Rough figures, taken from calculations and perturbed at random.

Checked the approximate HSE06 with spin–orbit coupling hole barrier from the first layer into the second for the Al0.375In0.625P/Ga0.5In0.5P interface on GaAs(001) and got about -0.22 eV.
We report the approximate DFT (r2SCAN) unrelaxed work of separation for crystalline MoWN2 on amorphous Al2O3 with 7 O/nm² between them (remark: a learned potential made the glass) as about 2.85 J/m².
Approximate HSE06 with spin–orbit coupling puts the hole barrier from the first layer into the second for the GaSb0.75As0.25/In0.875Al0.125As0.875P0.125 interface on InAs0.625P0.375(001) at 0.7 eV.
For P213 RhSi(110) on Pnma LaYO3(100) (remark: this method failed a lab check: work of separation), the work of separation at the approximate r²SCAN+rVV10 level of theory is 1.9 J/m².
